Predictions of a model fitted to DFT for materials that may not exist

ML-r2SCAN+rVV10 shifted to the HSE06 gap run on monoclinic GaAsO3 (space group C2/c) finished: photon energy at which the direct absorption coefficient reaches 10 μm⁻¹ = 5.39 eV
ML-r2SCAN+rVV10 run on tetragonal Fr2HgBr2F2 (space group I4/mmm) finished: ab-plane hole mass = 1.80 m0